Predictions of a model fitted to DFT for known or invented materials (not first-principles results).

formula; space group; system; method; WF [eV]
Cu₃Ni₁₂PdPt₅; C2/m; (120) face; ML-r2SCAN+rVV10; 4.98